Estimates, from a fitted model

# ML-estimated hardness [GPa]; ML-estimated Debye temperature [K]; ML-estimated thermal conductivity κ [W/(m K)]
CCo2Tl: 5.8 294 18.0
Ni2MoB4: 14.6 719 39.8
BaLi2Sr2Ge2: 1.93 238 1.01
La0.2Ho2.8NbO7: 8.8 434 0.92
SbTa: 4.14 300 10.1
Nd3CuGeSe7: 4.00 235 0.82
Er0.25Y0.75: 0.480 213 10.7
Mo0.3W0.7C: 25.1 688 96